melt-quenched amorphous Si$_{18.9}$Al$_{10.9}$La$_{10.5}$O$_{39.4}$N$_{20.3}$ by ML-r²SCAN (remark: a learned potential made the glass) -> per-atom formation energy -2.5 eV atom⁻¹
amorphous Si62Sr15Mg12Ti11 oxide by ML-r²SCAN (remark: a learned potential made the glass) -> per-atom formation energy -3.0 eV atom⁻¹